Properties predicted by machine learning for known or invented materials (not calculations)

We ran ML-r2SCAN with hybrid band edges on the a-La$_{0.8}$Sc$_{0.2}$O$_{1.29}$N$_{0.14}$/GaN interface (remark: a learned potential made the glass; this method failed a lab check) and found that its electron injection barrier is 1.34 eV. We ran ML-r2SCAN+rVV10 on Fm-3m LiF(100) on I4/mmm Ba2ZrO4(110) (remark: this method failed a lab check) and found that its interface separation energy is 0.55 J/m². When Fe$_{2}$PdS$_{4}$ (Fd$\bar{3}$m) is calculated with ML-r2SCAN+rVV10, the heat of formation is -0.43 eV/atom. When WHf$_{3}$Y$_{2}$N$_{6}$ (C2/m) is calculated with ML-DFT (r2SCAN), the heat of formation is -1.64 eV/atom.